Estimates, from a fitted model

For each compound: ML-estimated static dielectric constant; ML-estimated bulk modulus K [GPa]; ML-estimated optical dielectric constant; ML-estimated modulus of rigidity [gigapascals]
Mg7Ni2Pt6O21: 10.1 180 5.1 80
CsNa6NdNb2O10: 13.3 67 3.32 34
MgTeWO6: 15.6 68 4.15 37
EuTeI: 10.4 26 7.2 13
Al2SeO6: 9.2 190 3.25 120
AlSBr: 6.3 14 3.78 9
MgZrP2O8: 8.7 100 2.94 63
COSK2: 6.5 20 2.70 10
SrAu2F8: 4.42 21 2.35 9
ClBe: 5.6 21 3.43 14
Al4Ag2As2C5: 10.6 70 6.5 36
KAlMo2O8: 6.6 33 3.19 23
Tb4Mn3TeO12: 16.3 150 4.05 65
Sr2EuTaO6: 28.7 130 4.04 67
CaSi2Ag4Bi2O10: 18.6 78 4.47 30
NdTiSbO6: 20.5 140 4.09 65
H6Se10O33: 6.4 22 2.96 13
CaZr(SiO3)3: 8.3 130 2.88 62
K4Hf2Ge3O12: 10.6 80 3.03 47
CsNbMgO4: 8.2 42 2.89 21
Ho2Bi4NiO10: 34.1 90 5.4 46
RbBa(KI2)3: 6.0 12 3.01 6.2
Ba3SmTa3O12: 31.2 120 4.18 66
Mg2Si0.85Pb0.15: 22.3 52 14.8 45
TbTiTaSe6 (Pnma, orthorhombic): 33.4 48 13.0 25
TbTiSbO6: 19.1 150 4.14 73
TeN0.18O2.82: 13.5 48 4.04 25
Cs0.0036Li0.1164NiO2: 12.2 90 8.3 44
Cd0.93Zn0.07As2: 17.0 46 11.1 21
Sr2MgTi2O7 (P-42_1m, tetragonal): 43.6 140 4.22 79
TeBr4: 8.7 10 5.3 5.6
Na2Y3C2N5: 12.5 76 4.17 34